# Neural-network predictions for materials that may not exist

We ran ML-DD-RSH-CAM on As on P's site in In4As3P (space group Pmm2) (remark: further charges may be stable) and found that its transition level ε(−1/0) measured from the VBM is 1.13 eV.